Estimated by a model fitted to DFT

BaAg2 (011)/Na (110) junction by ML-predicted r2SCAN+rVV10 => W_sep 0.6 J/m2
F-43m AlAs(110) on P-4m2 InGaP2(100) [zincblende (110)] by ML-predicted r2SCAN+rVV10 => W_sep 2 J/m2
Pd4Se (001)/MgSe (100) junction by ML-predicted r2SCAN+rVV10 (remark: this method failed a lab check: work of separation) => W_sep 1.6 J/m2
NbPd3 (001)/Ti (10-11) junction by ML-predicted r2SCAN+rVV10 => W_sep 5 J/m2
CuTe (001)/LaRu2 (110) junction by ML-predicted r2SCAN+rVV10 => W_sep 1.9 J/m2
Ti5Se4 (110)/TiSi (001) junction by ML-predicted r2SCAN+rVV10 => W_sep 1.8 J/m2
YMg (100)/Ru4Si3 (001) junction by ML-predicted r2SCAN+rVV10 => W_sep 3.3 J/m2
Zr5Te6 (10-11)/Ta2Te3 (20-1) junction by ML-predicted r2SCAN+rVV10 => W_sep 0.4 J/m2
Im-3m V(110) on Fm-3m ScB12(100) by ML-predicted r2SCAN+rVV10 => W_sep 5.4 J/m2
P42/mnm Ti2N(110) on Imma Ca3GeO(121) by ML-predicted r2SCAN+rVV10 (remark: this method failed a lab check: work of separation) => W_sep 2 J/m2
rhombohedral Ga2O3 (10-11)/AgInO2 (11-20) junction by ML-predicted r2SCAN+rVV10 => W_sep 1.3 J/m2
SrIn2O4 (100)/hexagonal BN (0001) junction by ML-predicted r2SCAN+rVV10 => W_sep 0.4 J/m2